Approximate values: calculated results with some random noise added.

Modelling the F–Sn complex (F$_{\mathrm{i}}$–Sn$_{\mathrm{Ge}}$) in diamond-cubic Ge (Fd-3m) with approximate HSE06, one finds that the pair binding energy (Fermi energy at the conduction band edge, energy cost of separating the pair) is about 0.60 eV.
The approximate HSE06 result for the pair binding energy (neutral defects, energy cost of separating the pair) of the P–As complex (PN–AsN) in wurtzite GaN (P6$_{3}$mc) is 0.33 eV.
For a Si$_{0.90625}$Ge$_{0.09375}$/Si$_{0.125}$Ge$_{0.875}$ heterostructure on Si$_{0.75}$Ge$_{0.25}$(001), we find the approximate HSE06 + spin-orbit coupling valence-band offset (Si$_{0.90625}$Ge$_{0.09375}$ minus Si$_{0.125}$Ge$_{0.875}$) to be about -0.93 eV.
Based on approximate HSE06, the pair binding energy ((Ta$_{\mathrm{Hf}}$–V$_{\mathrm{O}}$)[-1] formed from Ta$_{\mathrm{Hf}}$[-1] + V$_{\mathrm{O}}$[0], energy cost of separating the pair) for Ta on Hf's site next to a vacancy of O in HfZrO4 (Pc, an ordered alloy) is estimated at about 0.42 eV.
Approximate r2SCAN+rVV10 with HSE06 band edges conduction-band offset (ZnS minus Zr$_{2}$N$_{2}$S) for P6$_{3}$mc ZnS(10-10) [4H polytype] on a P6$_{3}$/mmc Zr$_{2}$N$_{2}$S(10-10) substrate: 1.1 eV.
What does approximate HSE06 give for the pair binding energy (neutral defects, energy cost of separating the pair) of the Mn–Ca complex (MnGa–CaGa) in wurtzite GaN? 1.64 eV.
For the W–Ga complex (WHf–GaHf) in ordered Hf$_{0.5}$Zr$_{0.5}$O$_{2}$ (Pc, atomically ordered alloy) (remark: some electrons of Ga_Hf–W_Hf(-4) may be the host's own; a level of Ga_Hf–W_Hf may be missing), the metastable (-3/-4) level's depth below the conduction band minimum at the approximate HSE06 level of theory is 0.0 eV.
The approximate r2SCAN data give the energy of partitioning from GaN into Al$_{0.25}$Ga$_{0.75}$N for Zn_Al or Zn_Ga at the Al$_{0.25}$Ga$_{0.75}$N/GaN(0001) interface (at a coverage of 2.85 × 10¹⁴ atoms cm⁻²) as 0.16 eV.
